Surrogate-model predictions

We ran ML-predicted HSE06 on a Ni atom occupying a Hf lattice site adjacent to Ni at an interstitial site (Ni_{Hf}–Ni_{i}) in monoclinic hafnium(IV) oxide (space group P21/c) (remark: shallow levels aren't counted) and found that its (3-/4-) transition level above the valence band is 5.57 eV.

We ran ML-predicted r2SCAN on vacancy-mediated Mo diffusion on the Ti sublattice in rutile titanium(IV) oxide (charge state -2) and found that its migration barrier is 2.26 eV.

We ran ML-r2SCAN on Mn migration by the interstitial mechanism in MgO (space group Fm-3m) (rock-salt, charge 0) and found that its migration barrier is 0.2 eV.

We ran ML-predicted HSE06 on a Ge atom occupying a Si lattice site adjacent to a Te atom occupying an O lattice site (GeSi–TeO) in alpha-quartz silicon(IV) oxide (space group P3221) (remark: shallow levels aren't counted) and found that its (2+/+) double donor level above the valence band is 0.93 eV.

When vacancy-mediated Te diffusion on the O sublattice in bixbyite yttrium sesquioxide (charge state 0) is calculated with surrogate HSE06, the migration barrier is 2.75 eV.

When migration of the As interstitial in hexagonal lanthanum sesquioxide (charge state +5) is calculated with surrogate r2SCAN, the migration barrier is 1.94 eV.

When Sn on W's site next to interstitial O in 2H-WSe2 (space group P63/mmc) is calculated with estimated HSE06 (remark: shallow levels aren't counted), the (-/2-) double acceptor level above the valence band is 0.74 eV.

When Mg on a lattice site adjacent to Cu at an interstitial site (Mg_{Si}–Cu_{i}) in elemental silicon is calculated with ML-HSE06, the pairing energy (Fermi energy at the valence band edge, energy cost of separating the pair) is 0.82 eV.

When migration of the Cl interstitial in 3C-carborundum (charge state +3) is calculated with surrogate r2SCAN, the migration barrier is 2.4 eV.

When a Sr atom occupying a Ce lattice site adjacent to Fe at an interstitial site (Sr_{Ce}–Fe_{i}) in ceria (ceric oxide) (space group Fm-3m) is calculated with ML-estimated HSE06 (remark: shallow levels aren't counted), the (-/2-) double acceptor level above the valence band is 3.33 eV.

We ran ML-r2SCAN on migration of the vanadium interstitial in zinc-blende ZnS (charge state +1) and found that its migration barrier is 1.05 eV.

When a Cl atom occupying a N lattice site adjacent to the B vacancy (ClN–VB) in h-boron nitride (space group P63/mmc) is calculated with surrogate HSE06 (remark: shallow levels aren't counted), the (0/-) acceptor level above the valence band is 3 eV.

We ran ML-estimated HSE06 on a Be atom occupying a Ga lattice site adjacent to Ni at an interstitial site (Be_{Ga}–Ni_{i}) in gallium monoarsenide and found that its pairing energy (Be_{Ga}′ + Ni_{i}^{×} → (Be_{Ga}–Ni_{i})′, energy cost of separating the pair) is 0.21 eV.

We ran ML-estimated HSE06 on a Lu atom occupying an Al lattice site adjacent to a Se atom occupying an O lattice site (LuAl–SeO) in α-aluminum(III) oxide and found that its pairing energy (Fermi energy at the conduction band edge, energy cost of separating the pair) is 0.1 eV.

When Cu at an interstitial site adjacent to H at an interstitial site (Cu_{i}–H_{i}) in wurtzite beryllium monoxide is calculated with surrogate HSE06 (remark: shallow levels aren't counted), the (3+/2+) triple donor level above the valence band is 1.97 eV.

We ran ML-HSE06 on a vacancy of Mo next to interstitial O in 2H-MoS2 (space group P63/mmc) and found that its pairing energy (neutral defects, energy cost of separating the pair) is 1.03 eV.

When a Ca atom occupying an Al lattice site adjacent to a Mn atom occupying an Al lattice site (CaAl–MnAl) in aluminium nitride is calculated with ML-estimated HSE06 (remark: shallow levels aren't counted), the (-/2-) double acceptor level above the valence band is 3.11 eV.

We ran estimated HSE06 on a Ge atom occupying an Al lattice site adjacent to a Nb atom occupying an Al lattice site (GeAl–NbAl) in aluminium arsenide (remark: shallow levels aren't counted) and found that its (2+/+) double donor level below the conduction band is 1.31 eV.

When a Ba atom occupying a Cu lattice site adjacent to a Fe atom occupying a Cu lattice site (BaCu–FeCu) in cuprite (red copper oxide) is calculated with estimated HSE06 (remark: shallow levels aren't counted), the (2+/+) double donor level above the valence band is 0.81 eV.

We ran surrogate HSE06 on a Ti atom occupying a B lattice site adjacent to the As vacancy (TiB–VAs) in c-boron monoarsenide and found that its pairing energy (Ti_{B}^{•} + V_{As}^{×} → (Ti_{B}–V_{As})^{•}, energy cost of separating the pair) is 1.9 eV.

We ran ML-estimated HSE06 on interstitial C next to interstitial N in rutile SnO2 (space group P42/mnm) and found that its pairing energy (C_{i}^{••••} + N_{i}^{•} → (C_{i}–N_{i})^{•••••}, energy cost of separating the pair) is -0.58 eV.

We ran ML-HSE06 on Ni on Ge's site next to P on O's site in alpha-quartz GeO2 (space group P3121) and found that its pairing energy (neutral defects, energy cost of separating the pair) is 3.63 eV.

We ran estimated HSE06 on migration of the Mo interstitial in zinc monoselenide (charge state +1) and found that its migration barrier is 0.98 eV.

When a Mn atom occupying a Zr lattice site adjacent to a S atom occupying an O lattice site (MnZr–SO) in m-zirconium(IV) oxide is calculated with estimated HSE06 (remark: shallow levels aren't counted), the (5+/4+) transition level above the valence band is 1.17 eV.

When a Be atom occupying a Zr lattice site adjacent to a Mn atom occupying a Zr lattice site (BeZr–MnZr) in ordered Hf0.5Zr0.5O2 (space group Pc) (alloy with ordered site occupancy) is calculated with estimated HSE06, the pairing energy (Be_{Zr}′′ + Mn_{Zr}^{×} → (Be_{Zr}–Mn_{Zr})′′, energy cost of separating the pair) is 0.34 eV.

When a Mg atom occupying a Ga lattice site adjacent to a Sn atom occupying a Ga lattice site (MgGa–SnGa) in gallium(III) antimonide is calculated with estimated HSE06, the pairing energy (Mg_{Ga}′ + Sn_{Ga}^{•} → (Mg_{Ga}–Sn_{Ga})^{×}, energy cost of separating the pair) is 0.22 eV.

We ran estimated r2SCAN on vacancy-mediated Bi diffusion on the Ti sublattice in hcp titanium and found that its migration barrier is 0.74 eV.

When an Ag atom occupying an In lattice site adjacent to a Fe atom occupying an In lattice site (AgIn–FeIn) in bixbyite diindium trioxide is calculated with surrogate HSE06, the pairing energy (Ag_{In}^{×} + Fe_{In}^{×} → (Ag_{In}–Fe_{In})^{×}, energy cost of separating the pair) is 0.38 eV.

When As on Si's site next to Mn on Hf's site in HfSiO4 (space group I41/amd) is calculated with surrogate HSE06, the pairing energy (As_{Si}′′′ + Mn_{Hf}′′ → (As_{Si}–Mn_{Hf})′′′′′, energy cost of separating the pair) is -1.44 eV.

When a Hf atom occupying an In lattice site adjacent to a Zn atom occupying an In lattice site (HfIn–ZnIn) in indium monophosphide is calculated with estimated HSE06, the pairing energy (Hf_{In}^{•} + Zn_{In}′ → (Hf_{In}–Zn_{In})^{×}, energy cost of separating the pair) is 0.3 eV.

We ran ML-predicted HSE06 on P on a lattice site adjacent to Li at an interstitial site (P_{Ge}–Li_{i}) in germanium and found that its pairing energy (P_{Ge}^{•} + Li_{i}^{•} + 2 e⁻ → (P_{Ge}–Li_{i})^{×}, energy cost of separating the pair) is 0.02 eV.

We ran ML-predicted HSE06 on a Sn atom occupying a Si lattice site adjacent to a Sn atom occupying a Si lattice site (SnSi–SnSi) in sinoite (disilicon dinitride oxide) (remark: shallow levels aren't counted) and found that its (2-/4-) transition level above the valence band is 5.83 eV.